Estimates, from a fitted model

Columns: ML-estimated phonon thermal conductivity [W/(m K)]; ML-estimated melting temperature T_m [K]
GeBi2.92Ga0.08SbTe7 | 0.51 802
TmMg2Sb2 | 3.75 1593
GaNiBi2 | 2.54 682
Ce6Gd6MoO21 | 2.57 2273
STi0.84V0.16 | 10.5 1957
HoMg2Rh2 | 3.97 1359
Rh2Te2B7 | 20.5 1624
PrP3 | 3.38 1513
ZnGa2Hg4Se8 | 0.64 1093
GeSbTe3 | 0.75 782
CsEuZn4Fe2P5 | 3.20 1440
Cs2MgS2 | 0.95 1145
NaZn4P3 | 1.73 1237
FeIn2Te | 1.53 938
CrNi3Ge | 4.50 1396
Ta0.81CoF0.01Sb0.99 | 2.96 1635